Ge/AlxGa1−xAs (x = 0.125) interface, pseudomorphic on Si0.5Ge0.5(001)
functional: ML-HSE06 + SOC
remark: this method failed a lab check
valence band offset ΔEv (positive if lower in Al0.125Ga0.875As): 0.7 eV

GaAs1−xSbx (x = 0.625)/Al0.875Ga0.125As0.875P0.125 interface, pseudomorphic on InP(110)
functional: ML-HSE06 + SOC
remark: this method failed a lab check
valence band offset ΔEv (positive if lower in Al0.875Ga0.125As0.875P0.125): 0.9 eV